aluminum nitride (000-1)/LaZn5 interface | ML-r²SCAN with HSE06 band edges (remark: this method failed a lab check) | electron barrier 2.91 eV
zinc oxide (10-10)/PtPb4 interface | ML-r²SCAN with HSE06 band edges (remark: this method failed a lab check) | electron barrier 0.03 eV
AlGaAs2(001)/Hf3Rh5 interface | ML-r²SCAN with HSE06 band edges (remark: this method failed a lab check) | electron barrier 0.86 eV
diamond(111)/RhSn interface | ML-r²SCAN with HSE06 band edges (remark: this method failed a lab check) | electron barrier 4.25 eV
Ti3Ga on In2AsP(001) | ML-r²SCAN with HSE06 band edges (remark: this method failed a lab check) | electron barrier -0.08 eV
PdTe on Si(110), with segregated Hf | ML-r²SCAN with HSE06 band edges (remark: this method failed a lab check) | electron barrier 0.51 eV
silicon(100)/CaSn3 interface, with Ti segregation | ML-r²SCAN with HSE06 band edges (remark: this method failed a lab check) | electron barrier 0.27 eV
SiGe(110)/hafnium dihydride interface | ML-r²SCAN with HSE06 band edges (remark: this method failed a lab check) | electron barrier 0.58 eV